ML-r2SCAN+rVV10 and r2SCAN predicts that Cs$_{2}$CS$_{3}$ (P321) has a maximum e$_{31}$,f of 0.065 C/m².